Properties predicted by machine learning for real and hypothetical materials

a-Hf22.4Lu18.3O33.2N26.1 / ML-r2SCAN+rVV10 (remark: a learned potential made the glass) / Young modulus 141 GPa
a-PS (atomic ratio P:S = 26:74) / ML-r2SCAN+rVV10 (remark: a learned potential made the glass) / Young modulus 11.6 GPa